Estimates, from a fitted model

# ML-estimated electron effective mass [m₀]; ML-estimated fundamental gap [electron-volts]; ML-estimated enthalpy of formation ΔH_f [eV per atom]; ML-estimated Young's modulus E [GPa]
Pb0.93Eu0.07Te is 0.072, 0.43, -0.46, 59
Hf0.309Zr0.721Se2 (P-3m1, trigonal) is 0.55, 1.02, -1.50, 56
AgNdOS is 0.349, 2.52, -2.14, 100
Cd1.15In1.7Sn0.012Ge0.138O4 is 0.223, 3.26, -1.73, 130
Li3Zn4SnAs5 is 0.165, 0.87, -0.44, 90
Lu2Se3 is 0.54, 2.41, -2.02, 74
AgGa5S8 (Fd-3m, cubic) is 0.262, 2.54, -0.83, 66
GaBi2Se2F5 is 0.423, 2.03, -1.87, 54
C0.05Cd1.1In1.7Sn0.15O4 is 0.228, 3.19, -1.73, 130
La6N3S14 is 1.40, 2.27, -1.63, 76
Y3Te5 is 0.394, 0.82, -1.56, 66
Cd0.95Ni0.5In1.1Sn0.45O4 is 0.218, 2.48, -1.67, 150
Hg2Cr2Zn3S8 is 0.78, 1.75, -0.73, 72
FeInZn3O6 is 1.22, 2.36, -1.81, 160
Ba0.04Cr2Hg0.96Se4 is 0.161, 0.72, -0.63, 66
TlRbCl2 is 0.63, 4.22, -1.62, 19